Machine-learning estimates, not calculations

Ga1 N1, substitutional Li impurity at the Ga site adjacent to interstitial O | ML-HSE06 hybrid DFT (remark: shallow levels aren't counted) | transition level above valence band (+2/+1) 0.02 eV
O1 Zn1, substitutional Mg impurity at the Zn site adjacent to a substitutional N impurity at the O site | ML-predicted HSE06 hybrid DFT | binding energy (positive if they attract) (Mg_Zn(0) + N_O(0) → Mg_Zn–N_O(0)) 0.01 eV
monoclinic ordered Hf0.5Zr0.5O2 (Pc), substitutional C impurity at the O site adjacent to a substitutional Cu impurity at the Zr site, ordered alloy | surrogate HSE06 hybrid DFT | binding energy (positive if they attract) (C_O(+1) + Cu_Zr(-2) → C_O–Cu_Zr(-1)) 2.81 eV
Si, Pd substitutional adjacent to a S substitutional | estimated HSE06 hybrid DFT | binding energy (positive if they attract) (Fermi level at the conduction band's bottom) 1.48 eV
monoclinic HfO2 (P2_1/c), substitutional Ag impurity at the Hf site adjacent to a substitutional Sr impurity at the Hf site | estimated HSE06 hybrid DFT | binding energy (positive if they attract) (Ag_Hf(-1) + Sr_Hf(-2) → Ag_Hf–Sr_Hf(-3)) 0.49 eV
cubic Sc2O3, substitutional Hf impurity at the Sc site adjacent to a substitutional Mg impurity at the Sc site | ML-estimated HSE06 hybrid DFT | binding energy (positive if they attract) (Hf_Sc(-1) + Mg_Sc(-1) → Hf_Sc–Mg_Sc(-2)) -0.07 eV
Ga1 P1, substitutional Ta impurity at the Ga site adjacent to interstitial Fe | estimated HSE06 hybrid DFT (remark: shallow levels aren't counted) | transition level above valence band (+2/+1) 0.84 eV
monoclinic Ga1 In1 O4 Zn1 (P2/m), substitutional Nb impurity at the In site adjacent to a substitutional Si impurity at the Ga site, ordered alloy | ML-predicted HSE06 hybrid DFT | binding energy (positive if they attract) (Fermi level at the conduction band's bottom) -0.42 eV
rutile TiO2, substitutional Al impurity at the Ti site adjacent to a substitutional Re impurity at the Ti site | surrogate HSE06 hybrid DFT (remark: shallow levels aren't counted) | transition level above valence band (-1/-2) 3.38 eV
cubic CaF2, substitutional Ge impurity at the Ca site adjacent to a substitutional Si impurity at the F site | estimated HSE06 hybrid DFT | binding energy (positive if they attract) (Ge_Ca(+2) + Si_F(+3) → Ge_Ca–Si_F(+5)) 0.81 eV
beta-Ga2O3 (C2/m), Si on Ga's site next to W on Ga's site | estimated HSE06 hybrid DFT | binding energy (positive if they attract) (Si_Ga(+1) + W_Ga(+3) → Si_Ga–W_Ga(+4)) -0.83 eV
wurtzite AlN (P63mc), In on Al's site next to Sc on Al's site | ML-HSE06 hybrid DFT | binding energy (positive if they attract) (In_Al(0) + Sc_Al(0) → In_Al–Sc_Al(0)) -0.04 eV
alpha-SnO (P4/nmm), substitutional P impurity at the O site adjacent to a substitutional S impurity at the O site | ML-HSE06 hybrid DFT | binding energy (positive if they attract) (Fermi level at the conduction band's bottom) 0.04 eV
rutile SnO2 (P4_2/mnm), substitutional S impurity at the O site adjacent to a substitutional S impurity at the O site | ML-estimated HSE06 hybrid DFT (remark: shallow levels aren't counted) | transition level above valence band (+4/+2) 0.88 eV
zinc-blende CdTe (F-43m), Ga on Cd's site next to interstitial Cu | ML-predicted HSE06 hybrid DFT | binding energy (positive if they attract) (Fermi level at the valence band's top) -0.25 eV
SiC (P63mc), Mo migration by the interstitial mechanism, 4H, charge +2 | ML-estimated r2SCAN meta-GGA | migration barrier 3.16 eV
c-BN, substitutional Ca impurity at the B site adjacent to a substitutional O impurity at the N site | ML-predicted HSE06 hybrid DFT | binding energy (positive if they attract) (between neutral defects) 6.78 eV
ZrSiO4 (I41/amd), Ge on Si's site next to La on Si's site | ML-HSE06 hybrid DFT | binding energy (positive if they attract) (Ge_Si(0) + La_Si(0) → Ge_Si–La_Si(0)) 0.09 eV
fluorite-type NiSi2 (Fm-3m), H diffusing interstitially | estimated r2SCAN meta-GGA | migration barrier 0.36 eV
bixbyite Y2O3 (Ia-3), migration of the Cd_Y–V_Y pair, q = -4 | ML-predicted r2SCAN meta-GGA | migration barrier 2.36 eV
WC-type TaN (P-6m2), migration of the As_Ta–V_Ta pair | surrogate r2SCAN meta-GGA | migration barrier 3.36 eV
theta-Al2O3, substitutional Ta impurity at the Al site adjacent to a substitutional Ti impurity at the Al site | ML-HSE06 hybrid DFT | binding energy (positive if they attract) (Ta_Al(0) + Ti_Al(-1) → Ta_Al–Ti_Al(-1)) 0.74 eV
In1 P1, substitutional C impurity at the P site adjacent to interstitial Cr | surrogate HSE06 hybrid DFT | binding energy (positive if they attract) (C_P(-1) + Cr_i(+2) → C_P–Cr_i(+1)) 1.06 eV
α-quartz GeO2, substitutional I impurity at the O site adjacent to a substitutional Si impurity at the O site | ML-HSE06 hybrid DFT (remark: shallow levels aren't counted) | transition level above valence band (+5/+3) 0.84 eV